ML-r²SCAN + spin-orbit coupling predicts that N11H20PPd in P-1 has a spin-splitting energy ΔE (VB) of 0.00 meV. ML-r²SCAN + spin-orbit coupling gives HgMgS₄Zn₂ in I4̄ a spin-splitting energy ΔE (VB) of 0.00 meV.